Estimates for ideal, clean interfaces

Formula, Functional, Work of separation [J/m²]
I41/amd Sn(101) on Pnnm Ti2Se(100), ML-predicted r2SCAN+rVV10, 2.4